Approximate values: calculated results with some random noise added.

Approximate r2SCAN predicts the segregation energy at the most favorable site for Ni with W in solid solution (700 K) to be about -0.3 eV.
Question: For I in Ru at 450 K, what is the segregation energy at the most favorable site in approximate r2SCAN? Answer: -1.79 eV.
Estimated segregation energy at the most favorable site for Ag with C in solid solution (750 K) (approximate r2SCAN): about -0.60 eV.
Using approximate r2SCAN, we find that the segregation energy at the most favorable site for Al with S in solid solution (600 K) is about -1.43 eV.
Note on Y in Al at 600 K: segregation energy at the most favorable site with approximate r2SCAN is -1.58 eV.
For the segregation energy at the most favorable site of Nb in Co at 650 K, approximate r2SCAN yields about -1.25 eV.
System: Co with K in solid solution (400 K); functional: approximate r2SCAN; segregation energy at the most favorable site: about -3.02 eV.
